# Approximate values from a learned model for known or invented materials (not first-principles results)

[ML-r2SCAN] tetragonal SrRhIrGe2 [I-4m2, tetragonal]: formation energy = -0.79 eV per atom
[ML-r²SCAN+rVV10] orthorhombic tellurium disulfide [Pbca, orthorhombic]: estimated band gap = 1.06 eV
[ML-r2SCAN] As24Ge11Se65 glass (remark: a learned potential made the glass): static dielectric constant = 9.4
[ML-r2SCAN] orthorhombic Ce9Zn4Hg2Se3 [Pmmn, orthorhombic]: bulk modulus = 51.3 GPa
[ML-r2SCAN] Pb2MgO5 [C2/c]: bulk modulus = 128 GPa
[ML-r2SCAN] glassy B13Fe63Ga13Ti11 (remark: a learned potential made the glass): density = 7.08 g/cm³
[ML-PBEsol] (211)-oriented cubic Mg3GaO surface [Pm-3m, cubic]: work function = 3.47 eV
[ML-r²SCAN, quasi-harmonic to first order] monoclinic CaEuF4 [P21/m, monoclinic]: mean linear thermal expansion at 300 K by r2SCAN = 21.1 10⁻⁶/K
[ML-r²SCAN+rVV10] amorphous In63Co22Sn15 oxide (remark: a learned potential made the glass): density = 6.65 g/cm³
[ML-r2SCAN] cubic Rb2KYF6: electron effective mass = 0.53 electron masses
[ML-r²SCAN with HSE06 band edges] rhombohedral CdGa4As4Se [R3m, rhombohedral], substitutional Li impurity at the Cd site (LiCd) (remark: further charges may be stable): transition level above valence band (0/-1) = 0.04 eV
[ML-RPBE] (102)-oriented tetragonal MnNi5P3Se6 surface [I-4, tetragonal]: adsorption energy of O by RPBE = 0.42 eV
[ML-r²SCAN+U+rVV10] La6Zn4O13 [Ima2]: formation energy = -2.98 eV per atom
[ML-r2SCAN] WGe2 on CdS (000-1): interface energy = 1.21 J/m²
[ML-r²SCAN with HSE06 band edges] CuS on diamond (001) (remark: this method failed a lab check): electron barrier = 4.06 eV
[ML-r2SCAN] (20-1)-oriented monoclinic ordered Mn2Al1.5Ga0.5As surface [C2/m, monoclinic]: adsorption energy of O by r2SCAN = -1.15 eV